Surrogate-model predictions

1. 3C-carborundum, migration of the iron interstitial, q=+3: surrogate r2SCAN migration barrier 3.05 eV